According to ML-PBEsol, a (114) slab of Au2In (I4/mmm, #139) has a work function Φ of 4.58 eV.